Machine-learning estimates, not calculations

Compound & Space group & System & Method & Remark & Result \\
\hline
polar orthorhombic HfO2 & Pca2_1 & F–Li defect pair (F_i–Li_Hf) & ML-DFT-HSE06 & shallow levels aren't counted & (-2/-4) charge transition level below the CBM 3.75 eV \\
α-quartz SiO2 & P3221 & N on O's site next to interstitial vanadium (V, which isn't a vacancy) & ML-estimated DFT-HSE06 & - & association energy for (N_O–vanadium_i) (q = -1) from N_O (q = -1) + vanadium_i (q = 0) (positive = bound) 0.61 eV \\